compound; space group; functional; largest squared thickness coupling factor [%]
Ca5Mg4Te4Se5; P-43m; ML-r2SCAN+rVV10 and r2SCAN; 0.73